amorphous As29Ge11Se60 was studied in ML-HSE06 hybrid DFT (remark: a learned potential made the glass), where its estimated bandgap energy with band tails omitted equals 2.3 eV. Within ML-r2SCAN meta-GGA, Mg2NaBrO6 (Fm-3m) is found to have a bulk modulus of 118 GPa.